Estimates, from a fitted model

Columns: ML-estimated Debye characteristic temperature [K]; ML-estimated formation energy [eV/atom]; ML-estimated polycrystalline Young's modulus [GPa]; ML-estimated thermal conductivity [W/(m K)]
Ta0.84W0.16 = 270, -0.03, 220, 43
Nb5Ge3B = 470, -0.61, 297, 15
CsFeAs = 180, -0.40, 35.8, 2.9
Cs3Na2SnAs3 = 160, -0.59, 27.0, 0.66
TaSnRh = 310, -0.51, 195, 9
Y0.92Ho0.08 = 230, -0.08, 61, 9
Ti1.34Co2Ge1.66 = 480, -0.58, 257, 6.7
VGeS2 = 340, -0.80, 99, 11